According to ML-r²SCAN, Ca4CrPd2WY8 [P2/c] has a Drude plasma frequency of 1.55 eV. According to ML-r2SCAN+rVV10, ThTi5Y3 [P63/mcm] has a Drude plasma frequency of 2.08 eV. According to ML-r²SCAN, Ac3Sc2Te2C30 [C2/m] has a Drude plasma frequency of 3.70 eV. At the ML-r2SCAN+rVV10 level, Ba3Bi11Co3In11Mg2 [Pmc21] shows a Drude plasma frequency of 1.83 eV.